Ir(111) on Al2SiO5(001) (andalusite structure) by ML-r2SCAN+rVV10 with HSE06 band edges => Schottky barrier height for electrons 4.20 eV
Si-terminated X1 oxyorthosilicate-type La2SiO5(010) covered by In(101) by ML-r2SCAN+rVV10 with HSE06 band edges => Schottky barrier height for electrons 1.96 eV
TiN(001) on KCl(001) (rock salt structure) by ML-r2SCAN+rVV10 with HSE06 band edges => Schottky barrier height for electrons 1.68 eV
orthorhombic perovskite-type LaGaO3(010) covered by Pt(001) by ML-r2SCAN+rVV10 with HSE06 band edges => Schottky barrier height for electrons 3.30 eV
Sr-terminated orthorhombic perovskite-type SrHfO3(010) covered by Cr(110) by ML-r2SCAN+rVV10 with HSE06 band edges => Schottky barrier height for electrons 1.84 eV
antifluorite-type Na2O(110) covered by K(110) by ML-r2SCAN+rVV10 with HSE06 band edges => Schottky barrier height for electrons 0.36 eV
BN(0001) (layered boron nitride type) covered by Sn(100) by ML-r2SCAN+rVV10 with HSE06 band edges => Schottky barrier height for electrons 2.94 eV
scheelite-type BaWO4(101) covered by Y(0001) by ML-r2SCAN+rVV10 with HSE06 band edges => Schottky barrier height for electrons 0.98 eV
Rh(001) on SiC(11−20) (4H structure) by ML-r2SCAN+rVV10 with HSE06 band edges => Schottky barrier height for electrons 1.79 eV
scheelite-type PbWO4(001) covered by W(110) by ML-r2SCAN+rVV10 with HSE06 band edges => Schottky barrier height for electrons 1.51 eV
V(110) on Y2Si2O7(111) (thortveitite structure) by ML-r2SCAN+rVV10 with HSE06 band edges => Schottky barrier height for electrons 1.81 eV
Cr(110) on MgO(001) (rock salt structure) by ML-r2SCAN+rVV10 with HSE06 band edges => Schottky barrier height for electrons 2.91 eV